Output of a DFT surrogate for known or invented materials (not simulated directly)

When AlCo2Sb (space group I4/mmm, No. 139) is calculated with ML-r2SCAN meta-GGA, the elastic constant C13 is 79 GPa.
When BaFe2GaMg (space group P3, No. 143) is calculated with ML-r2SCAN meta-GGA, the elastic constant C13 is 23 GPa.
When N2Ru2GeSi (space group P4mm) is calculated with ML-r2SCAN meta-GGA, the elastic constant C13 is 155 GPa.
We ran ML-r2SCAN meta-GGA on Ac2O5Si (space group C2/c, No. 15) and found that its elastic constant C13 is 61 GPa.